Output of a DFT surrogate (not simulated directly).

ML-r2SCAN+rVV10 with HSE06 band edges gives Fm-3m SrF2(111) on P-3m1 CaCd2Sb2(0001) a valence offset (film less substrate) of -6.2 eV.
ML-r2SCAN+rVV10 with HSE06 band edges gives AgInTe₂(001) [I4̄2d] grown on Ba₂SnO₄(001) [I4/mmm] a valence offset (film less substrate) of 1.5 eV.
ML-r2SCAN+rVV10 with HSE06 band edges gives PrNbO₄(010) [C2/c] grown on Si(100) [Fd3̄m] (remark: 4f levels left out) a valence offset (film less substrate) of -4.0 eV.
ML-r2SCAN+rVV10 with HSE06 band edges gives SrMnO₃(100) [Pm3̄m] grown on InS(101) [Pnnm] a valence offset (film less substrate) of -1.4 eV.
ML-r2SCAN+rVV10 with HSE06 band edges predicts that InGaP₂(112) [P4̄m2] [zincblende (110)] grown on Ag₂SeO₄(011) [Fddd] has a valence offset (film less substrate) of 1.5 eV.
ML-r2SCAN+rVV10 with HSE06 band edges predicts that P-3m1 SnS2(0001) on Pbcn MgTe2O5(001) has a valence offset (film less substrate) of -1.7 eV.
ML-r2SCAN+rVV10 with HSE06 band edges predicts that P-4m2 AlInP2(112) [zincblende (110)] on P21/c LaVO4(010) has a valence offset (film less substrate) of 3.5 eV.
ML-r2SCAN+rVV10 with HSE06 band edges predicts that Fm-3m CaTe(100) on Ia-3 Gd2O3(110) (remark: 4f levels left out) has a valence offset (film less substrate) of 2.7 eV.